Rough figures, taken from calculations and perturbed at random

crystal  symmetry  system  theory  remark  result
polar orthorhombic HfO2  Pca21  Sc_Hf-Ta_Hf pair  approximate HSE06  some electrons of Sc_Hf–Ta_Hf(-5) may be the host's own; Sc_Hf–Ta_Hf(-5) may not be converged; some electrons of Sc_Hf–Ta_Hf(-6) may be the host's own; Sc_Hf–Ta_Hf(-6) may not be converged  ε(-5/-6) referenced to the valence band edge 5.86 eV
4H-SiC  -  Ga_Si-V_C pair  approximate HSE06  -  E(+1/0) − E_VBM 2.24 eV